Machine-learning estimates, not calculations

| Crystal | Symmetry | System | Theory | Result |
|---|---|---|---|---|
| sapphire (Al₂O₃) | - | Ga_Al-Coᵢ pair | ML-estimated hybrid DFT (HSE06) | binding energy (positive if they attract) (Fermi level at the conduction band's bottom) 0.37 eV |
| α-quartz SiO2 | P3221 | vacancy of Si next to interstitial Na | ML-estimated hybrid DFT (HSE06) | binding energy (positive if they attract) (v_Si(-4) + Na_i(+1) → v_Si–Na_i(-3)) 5.39 eV |
| baddeleyite-type HfO₂ | - | Al_Hf-Nᵢ pair | estimated hybrid DFT (HSE06) | binding energy (positive if they attract) (Al_Hf(+1) + N_i(+3) → Al_Hf–N_i(+4)) 2.31 eV |
| β-Ga₂O₃ | - | Al_Ga-Se_O pair | ML-estimated hybrid DFT (HSE06) | binding energy (positive if they attract) (Al_Ga(0) + Se_O(+2) → Al_Ga–Se_O(+2)) -0.05 eV |
| wurtzite AlN | - | Zn_Al-Mnᵢ pair | estimated hybrid DFT (HSE06) | binding energy (positive if they attract) (Fermi level at the conduction band's bottom) 0.34 eV |
| monoclinic ZrO₂ | - | Ga_Zr-S_O pair | surrogate hybrid DFT (HSE06) | binding energy (positive if they attract) (Ga_Zr(-1) + S_O(+6) → Ga_Zr–S_O(+5)) 2.98 eV |
| 4H-SiC | - | Au_C-V_C pair | ML-estimated hybrid DFT (HSE06) | binding energy (positive if they attract) (Au_C(-1) + v_C(0) → Au_C–v_C(-1)) 2.84 eV |
| hexagonal La2O3 | P-3m1 | Si on La's site next to interstitial Fe | ML-estimated hybrid DFT (HSE06) | binding energy (positive if they attract) (Fermi level at the conduction band's bottom) 1.14 eV |
| wurtzite ZnO | P63mc | Ti on Zn's site next to interstitial Li | estimated hybrid DFT (HSE06) | binding energy (positive if they attract) (Fermi level at the valence band's top) -0.97 eV |
| HfZrO₄ | Pc, No. 7 | Na_Hf-Y_Zr pair, an ordered alloy | estimated hybrid DFT (HSE06) | binding energy (positive if they attract) (Na_Hf(0) + Y_Zr(-1) → Na_Hf–Y_Zr(-1)) 0.38 eV |
| cubic diamond (C) | - | B_C-Oᵢ pair | estimated hybrid DFT (HSE06) | binding energy (positive if they attract) (between neutral defects) 1.43 eV |
| rhombohedral perovskite LaAlO₃ | - | Ca_La-W_Al pair | ML-hybrid DFT (HSE06) | binding energy (positive if they attract) (Ca_La(-1) + W_Al(+1) → Ca_La–W_Al(0)) 0.25 eV |